Estimates, from a fitted model

Table. ML-estimated lattice constant a [nm].
HoAgZnAs2 (P-3m1), 0.4205
cubic LuGaNi2 intermetallic (Fm-3m, no. 225), 0.6128
Sc2GaI9 (P-3m1), 0.849
rhombohedral SbWCH3Cl3N (R3c, no. 161), 1.123
BaTi4Cu3O12 (Im-3), 0.705
cubic Zn3Cu2Bi10 intermetallic (F-43m, no. 216), 0.784
tetragonal Pb1.68Bi0.32Pd intermetallic (I4/mcm, no. 140), 0.768
hexagonal Cd0.7Mg0.3Se (cadmium magnesium selenide) (P63mc, no. 186), 0.4341
trigonal CaBi4Te4S3 (P-3m1, no. 164), 0.4204
hexagonal TbMg4Co intermetallic (P6/mmm, no. 191), 0.885
hexagonal Ca10Si2.25Sc0.75Pt7 (P63/mcm, no. 193), 0.939
rhombohedral Gd2CuI2 (gadolinium copper iodide) (R-3m, no. 166), 0.4541
MgZn2P2 (I4/mmm), 0.3977
rhombohedral Al6O (aluminum oxide) (R-3m, no. 166), 0.6178
cubic MnAlPt4S8 (manganese aluminum platinum sulfide) (F-43m, no. 216), 0.975
cubic BeSnP2 (beryllium tin phosphide) (F-43m, no. 216), 0.5394